{"compound": "YSc3Mn3AuSe8", "space_group": "P222_1, no. 17", "method": "ML-DFT-r2SCAN", "shear modulus [GPa]": 27.7}
{"compound": "lutetium titanium oxide (Lu3TiO)", "space_group": "Pm-3m, no. 221", "method": "ML-DFT-r2SCAN", "shear modulus [GPa]": 53}